Learned estimates of DFT results for materials that may not exist (not calculations)

[ML-r2SCAN+rVV10] Pt(001) on MoSi2(101) (molybdenum disilicide structure) (remark: this method failed a lab check): W_sep = 4.8 J/m^2
[ML-DFT-HSE06] NaCa4AgAs2Se2 (#59): estimated energy gap = 1.4 eV
[ML-DFT-r2SCAN] KLiYInF8 (#62): m_e* = 0.8 m_e
[ML-r2SCAN+rVV10] Au4I3Cl (Cmm2): hole eff. mass = 0.6 m_e
[ML-r2SCAN+U] Li2MnF4 (Pmmn): incompressibility = 61 GPa
[ML-r2SCAN+U] HgInO3 (#11): ΔE_f = -1.0 eV atom⁻¹
[ML-DFT-r2SCAN] Fe3C (P6322), (10-11) surface: work function Φ = 4.0 eV
[ML-DD-r2SCANH with spin-orbit coupling] Ag2Cd3P10 (#160): estimated energy gap = 1.3 eV
[ML-DFT-r2SCAN] ZrGe2 (#139), one germanium and one zirconium atom with their lattice sites swapped, charge: 0: E_f (close antisite pair) = 3.1 eV
[ML-DFT-r2SCAN] Ru2Be17 (P-6m2): ΔE_f = -0.2 eV atom⁻¹
[ML-DFT-PBEsol] Be12SiAl6 (#156): estimated energy gap = 0.0 eV
[ML-DFT-r2SCAN] a-Al2O3 with a W3Ca metal gate (remark: a learned potential made the glass): ideal work of separation with unrelaxed surfaces = 2.2 J/m^2
[ML-r2SCAN+rVV10] ClNbS6 (P-1): incompressibility = 21 GPa
[ML-r2SCAN+rVV10] Hf-terminated aluminium diboride-type HfB2 (0001) with an Au (111) overlayer (remark: this method failed a lab check): W_sep = 4.3 J/m^2
[ML-DFT-HSE06] non-crystalline GeAsSeS (atomic ratio Ge:As:Se:S = 14:23:25:38) (remark: a learned potential made the glass): estimated E_g excluding tail states = 2.6 eV
[ML-DFT-r2SCAN] (102)-oriented La6Ru2N surface (#14): r²SCAN adsorption energy of F = -3.2 eV
[ML-r2SCAN with HSE06's shift] amorphous Hf95Ni5 oxide (remark: a learned potential made the glass; this method failed a lab check): estimated optical gap E_opt from Tauc extrapolation = 5.1 eV
[ML-DFT-HSE06] Na2CaPbCl6 (R3): estimated energy gap = 5.4 eV
[ML-DFT-r2SCAN] (110)-oriented LaInN2 surface (#122), from the bulk band edges: ionization potential (IP) = 3.6 eV
[ML-DFT-r2SCAN] YNi5Sn (P4/mmm): shear modulus of elasticity = 44 GPa
[ML-r2SCAN+U+rVV10] K4Na2Np2Se9Br3 (#14): m_e* = 13 m_e
[ML-r2SCAN+rVV10] (10-1)-oriented InAsSe surface (#12): ionization potential (IP) = 5.2 eV
[ML-DFT-r2SCAN] stack with a mixed oxide of silver (50%) and strontium (50%) between amorphous SiO2 and amorphous HfO2 (remark: a learned potential made the glass; this method failed a lab check; the HfO2 is largely crystalline): V_t shift = -1.17 V
[ML-G0W0 with spin-orbit coupling] Cs9SrP5S3 (#12): estimated energy gap = 1.8 eV